Estimates for ideal, clean interfaces

HoRh(110) grown on KI(100) by ML-r2SCAN+rVV10 (remark: this method failed a lab check: work of separation) → work of separation 0.54 J/m²
V2GaC(0001) grown on RbLaO2(10-14) by ML-r2SCAN+rVV10 (remark: this method failed a lab check: work of separation) → work of separation 0.8 J/m²
BaGeO3(001) grown on InGaN2(110) [wurtzite (10-10)] by ML-r2SCAN+rVV10 → work of separation 1.47 J/m²
Bi2SiO5(100) grown on RbBr(100) by ML-r2SCAN+rVV10 → work of separation 0.46 J/m²
TaNi2(001) grown on Nb5N6(0001) by ML-r2SCAN+rVV10 → work of separation 2.44 J/m²
P6/mmm TaB2(10-12) on F-43m HfPdSn(100) by ML-r2SCAN+rVV10 (remark: this method failed a lab check: work of separation) → work of separation 3.64 J/m²
CuPd(110) on Mo-ended MoB2(0001) (rhombohedral MoB2 structure) by ML-r2SCAN+rVV10 (remark: this method has passed no lab check, and failed one on pairs that react) → work of separation 4.28 J/m²
TiS3(10-1) grown on Ga2Se3(010) by ML-r2SCAN+rVV10 → work of separation 0.3 J/m²
SrRuO3(100) grown on Nb2Se3(10-1) by ML-r2SCAN+rVV10 → work of separation 0.93 J/m²
Ibam Ti6Ge5(010) on Cmcm HfSi2(010) by ML-r2SCAN+rVV10 → work of separation 3.1 J/m²
Re(0001) grown on BaS(100) by ML-r2SCAN+rVV10 (remark: this method failed a lab check: work of separation) → work of separation 1.27 J/m²
LiPd(10-10) grown on LaCuO3(11-20) by ML-r2SCAN+rVV10 → work of separation 2.43 J/m²